Formula & Symmetry & System & Method & Ionization energy [eV] \\
\hline
Cu2TiO5 & P63/mmc & (10-12) surface & ML-r2SCAN & 6.50 \\